Machine-learning estimates, not calculations

With ML-predicted r2SCAN+rVV10, we obtain for nickel subsulfide (213̄1) grown on silver aluminum telluride (110) (remark: this method failed a lab check: work of separation) a work of separation W_sep of 0.4 J m-2.
Calculations on bcc tungsten(110) grown on barium chloride (100) with ML-predicted r2SCAN+rVV10 (remark: this method failed a lab check: work of separation) yield a work of separation W_sep of 0.8 J m-2.
With ML-predicted r2SCAN+rVV10, we obtain for Fm-3m Mg2Sn(111) on P63mc CdSe(10-10) a work of separation W_sep of 0.7 J m-2.
With ML-predicted r2SCAN+rVV10, we obtain for I4/mcm Fe2B(101) on P63/mmc Hf2S(10-12) a work of separation W_sep of 3.8 J m-2.
Calculations on the yttrium(0001)–Mo-terminated trimolybdenum silicide (001) (A15 type) interface with ML-predicted r2SCAN+rVV10 (remark: this method has passed no lab check, and failed one on pairs that react) yield a work of separation W_sep of 3.1 J m-2.
Calculations on TiGa₃(001) grown on chromium monoboride (021) with ML-predicted r2SCAN+rVV10 yield a work of separation W_sep of 5.5 J m-2.
Calculations on tetragonal molybdenum dioxide (001) grown on SrCaSn(100) with ML-predicted r2SCAN+rVV10 (remark: this method failed a lab check: work of separation) yield a work of separation W_sep of 1.7 J m-2.
Calculations on Fm-3m Au(100) on I4/mmm Ba4As2O(101) with ML-predicted r2SCAN+rVV10 (remark: this method failed a lab check: work of separation) yield a work of separation W_sep of 1.3 J m-2.
Calculations on yttrium monosilicide (111) grown on Nb₃Si₂(110) with ML-predicted r2SCAN+rVV10 yield a work of separation W_sep of 3.2 J m-2.
With ML-predicted r2SCAN+rVV10, we obtain for Im-3m Nb(110) on R-3c TeO3(0001) (remark: this method failed a lab check: work of separation) a work of separation W_sep of 6.8 J m-2.
With ML-predicted r2SCAN+rVV10, we obtain for dysprosium dihydride (111) grown on aluminum phosphate (0001) (remark: this method failed a lab check: work of separation) a work of separation W_sep of 1.5 J m-2.
Calculations on Im-3m Mo(100) on Fm-3m HfB12(111) with ML-predicted r2SCAN+rVV10 yield a work of separation W_sep of 6 J m-2.
With ML-predicted r2SCAN+rVV10, we obtain for SrGa₄O₇(100) grown on lanthanum gallate (110) a work of separation W_sep of 2.2 J m-2.
With ML-predicted r2SCAN+rVV10, we obtain for LuIr₂(111) grown on VIr₃(100) a work of separation W_sep of 5.5 J m-2.
With ML-predicted r2SCAN+rVV10, we obtain for gold(111) grown on Ta₂GaC(0001) a work of separation W_sep of 4.2 J m-2.
Calculations on P-31m Ta2N(0001) on R-3c LaAlO3(0001) with ML-predicted r2SCAN+rVV10 (remark: this method failed a lab check: work of separation) yield a work of separation W_sep of 1.7 J m-2.
With ML-predicted r2SCAN+rVV10, we obtain for FeNi₃(111) grown on BaAg₅(0001) a work of separation W_sep of 2.5 J m-2.
With ML-predicted r2SCAN+rVV10, we obtain for Pm-3m FeCo(110) on I-43m Pd16S7(110) a work of separation W_sep of 3 J m-2.
With ML-predicted r2SCAN+rVV10, we obtain for tantalum monoboride (001) grown on HoRh(111) a work of separation W_sep of 4.1 J m-2.
Calculations on trimolybdenum silicide (100) grown on aluminum arsenate (101̄2) with ML-predicted r2SCAN+rVV10 (remark: this method failed a lab check: work of separation) yield a work of separation W_sep of 2.8 J m-2.
Calculations on Pm-3n V3Sb(100) on Pm-3m LaPd3(111) with ML-predicted r2SCAN+rVV10 yield a work of separation W_sep of 2.9 J m-2.
Calculations on ruthenium(0001) grown on lanthanum copper oxyselenide (101) with ML-predicted r2SCAN+rVV10 (remark: this method failed a lab check: work of separation) yield a work of separation W_sep of 2 J m-2.
Calculations on P4/mmm TiAlN2(001) [rock salt (100)] on P63/mmc WB2(10-12) with ML-predicted r2SCAN+rVV10 yield a work of separation W_sep of 3.5 J m-2.
Calculations on cubic gallium nitride (110) grown on yttrium scandate (001) with ML-predicted r2SCAN+rVV10 yield a work of separation W_sep of 2.4 J m-2.